Source of all values: a machine-learned model estimating the named method's output, not calculations or measurements. Some random noise has been added.

System: NiAl(110) in contact with Y-ended aluminium diboride-type YB2(0001) across an interface containing 8.5 atoms of O per square nanometre (remark: not checked against measurements); functional: ML-r2SCAN; work of separation: 1.1 J/m².
Note that the ML-HSE06 neutral-state binding energy for the nearest-neighbour pair of a single Y atom replacing Ge and the S interstitial in SiGe, ordered as zinc blende (the real alloy is random) is 2.61 eV.
Here the neutral binding energy (referenced to the two isolated neutral defects, positive if pairing is favoured) for substitutional Hf on the Ge site and Ti substituting for Ge on neighbouring sites in germanium is given by ML-HSE06 as about 1.8 eV.
ML-HSE06 puts the defect-defect binding energy for Hf substituting for Be immediately neighbouring one In atom in place of a host Be atom in wurtzite BeO (remark: all defects neutral) at -0.4 eV.
At the ML-HSE06 level, the pair dissociation energy (energy needed to split the neutral pair into isolated neutral defects) for As at a site normally held by W adjacent to an added Cu atom on top of the layer in monolayer WS2 is 2.4 eV.
The short answer is that the ML-r2SCAN+rVV10 relaxed interfacial work of separation for the Co(0001)/quartz-type SiO2(0001) interface after the addition of F impurities at 4.9e14 cm⁻² (remark: this method failed a lab check: a work of adhesion's change between two substrates) is about 0.4 J/m².
If you need the work of separation for Bi(0001)/V-ended V2AlC(0001) (211 MAX structure) with N impurities at 5.2e14 cm⁻² between film and substrate (remark: not checked against measurements), ML-r2SCAN gives 0.62 J/m2.
For the bulk-to-interface segregation energy of an interstitial Mn atom at the boundary between SiGe(001) and a film of ScSi (CrB type) (remark: an idealized interface), ML-r2SCAN yields -2.9 eV.
The ML-r2SCAN functional places the segregation energy (negative when the best interface site is more stable than a site inside the semiconductor) for the Sc_i defect in the interfacial region of amorphous SiO2/SiGe3(001) (remark: an idealized interface; a learned potential made the glass) at about -3.6 eV.
Note that the ML-r2SCAN+rVV10 work of adhesion (energy per area to part the interface into relaxed surfaces, leaving the impurity where the energy is lower) for the Al(111)/CrB-type TaB(111) boundary decorated with N at a dose of 6.1e14 cm^-2 (remark: this method has passed no lab check, and failed one on pairs that react) is 2.4 J/m2.
For monolayer WSe2 containing a single Se vacancy and a single P atom replacing W as nearest neighbours, the pair stabilization energy (energy saved by combining two neutral defects into a neutral complex) at the ML-HSE06 level of theory is 1.86 eV.
Q: What is the ML-HSE06 defect-pair binding energy for the B_i defect and one Cd atom in place of a host Si atom in adjacent positions in the SiGe lattice (remark: all defects neutral)? A: 0.8 eV.
In this work, the relaxed adhesion energy (work per area to split the interface, minimized over which surface keeps the impurity) for CoAl(110) deposited over P at a dose of 7.7e14 cm^-2 on C54-type TiSi2(001) (remark: this method has passed no lab check, and failed one on pairs that react) at the ML-r2SCAN+rVV10 level is 2.2 J/m2.
Modelling an overlayer of TiAl(101) on LiCl(110) (rock salt structure) with S at 0.38 monolayer coverage at the buried interface (remark: this method failed a lab check: a work of adhesion's change between two substrates) with ML-r2SCAN+rVV10, one finds that the work of separation (relaxed, with the impurity staying on whichever surface gives the lower energy) is 0.6 J/m2.
Turning to a complex of a single vanadium atom replacing Si and the Cu-on-Si substitution at nearest-neighbour separation in SiGe, the ML-HSE06 binding energy (cost of moving the two defects far apart, all species neutral) amounts to 0.75 eV.
For the relaxed work of adhesion for the interface between Co(0001) and rhombohedral oxyfluoride-type YOF(0001) containing Cr at an areal density of 8.1 nm^-2 (remark: not checked against measurements), the ML-r2SCAN value is about 1.2 J/m2.
Property: cluster binding energy (isolated neutral vacancy and dopants minus the neutral cluster); system: a cluster of one B and three Sn substituted next to a vacancy in germanium; ML-HSE06 value: 1.66 eV.
For a system consisting of the first-neighbour pair formed by an extra C atom between lattice sites and substitutional F on the As site in GaAs (F-43m), the ML-HSE06 defect binding energy (pair and separate parts all uncharged, positive means bound) is 3.29 eV.
